Surrogate-model predictions for known or invented materials (not first-principles results)

ML-DFT-HSE06 predicts that TlIn(CO3)2 (space group C2/c) has an estimated E<sub>gap</sub> of 5.21 eV.
an ML model of the study of a defect (r2SCAN+rVV10, against HSE06's band edges) gives the H<sub>i</sub> defect in spinel MgSc<sub>2</sub>Te<sub>4</sub> (remark: further charges may be stable) a mid-gap defect formation energy in the most favourable chemical-potential limit of 1.76 eV.
ML-r2SCAN+rVV10 with HSE06 band edges gives TiAl(101) on SnO2(110) (rutile structure) an n-type SBH of -0.51 eV.
ML-DFT-r2SCAN predicts that orthorhombic Ca<sub>2</sub>S<sub>5</sub> (space group Pbcn) (remark: without LO-TO splitting) has a maximum zone-center phonon frequency (no LO-TO splitting) of 493 cm⁻¹.